Within ML-r2SCAN+rVV10, a neutral yttrium vacancy (V_Y) in YSb3S6 (R-3m) (Y-rich conditions) is found to have a ΔE_f of 7.45 eV.
amorphous Ge20Zr12Te60P8 was studied in ML-r2SCAN+rVV10 (remark: a learned potential made the glass), where its E equals 25.0 GPa.
Within ML-r2SCAN+rVV10, MoP (10-11) (P-6m2)/YScO3 (001) (Pnma) (remark: this method failed a lab check) is found to have a work of separation of 1.86 J m⁻².
a (1 1 2)-oriented Ta2In3PtSe6 surface (I-4m2) was studied in ML-r2SCAN meta-GGA, where its surface energy equals 0.26 J m⁻².
a MoIr3/AlSb (001) stack was studied in ML-r2SCAN with HSE06 band edges (remark: this method failed a lab check), where its n-type Schottky barrier equals 1.05 eV.
Within ML-r2SCAN+U, Ca2MnAlO6 (C2221) is found to have a predicted energy gap of 0.00 eV.
Within ML-r2SCAN meta-GGA, Y3Ag8Zn3 (C2/m) is found to have a ΔH_f of -0.22 eV per atom.
Yb3Si5 (10-10) (P-62m)/InSe (0001) (P63/mmc) was studied in ML-r2SCAN+rVV10 with HSE06 band edges (remark: this method failed a lab check), where its n-type Schottky barrier equals 0.05 eV.
Ag43In37As20 amorphous alloy was studied in ML-r2SCAN with HSE06's shift (remark: a learned potential made the glass; this method failed a lab check), where its predicted E_g (Tauc) equals 1.06 eV.
Within ML-r2SCAN meta-GGA, a-ZrO2-TiO2-La2O3 (molar ratio 46.7:42.2:11.1) (remark: a learned potential made the glass) is found to have a static dielectric constant ε_0 of 25.3.
Within ML-r2SCAN meta-GGA, YMg2Pd4Al (R-3m) is found to have a predicted energy gap of 0.00 eV.
Te on As's site in Ta4Co5As5 (I-4) was studied in ML-HSE06 hybrid DFT (remark: further charges may be stable), where its charge-state transition level (+/0) referenced to the VBM equals 1.86 eV.